Rough figures, taken from calculations and perturbed at random

The N-vacancy pair (N$_\text{O}$–V$_\text{La}$) in rhombohedral lanthanum aluminium oxide (space group R-3c, no. 167) was studied in approximate HSE06 hybrid DFT (remark: the host may rearrange around N_O–v_La(0)), where its binding energy for neutral defects (energy released on pairing) equals 4.03 eV.
Within approximate HSE06 hybrid DFT, As on N's site next to Mn on Ga's site in wurtzite GaN (space group P63mc) is found to have a binding energy for As$_\text{N}^{0}$ + Mn$_\text{Ga}^{0}$ ⇌ (As$_\text{N}$–Mn$_\text{Ga}$)$^{0}$ (energy released on pairing) of 0.92 eV.